CsLi2Br2Cl (Cmcm) | ML-r2SCAN+rVV10 shifted to the HSE06 gap | birefringence at 589 nm: 0.0139
ordered Rb0.5Li0.5I (R-3m) | ML-r2SCAN+rVV10 shifted to the HSE06 gap | birefringence at 589 nm: 0.0109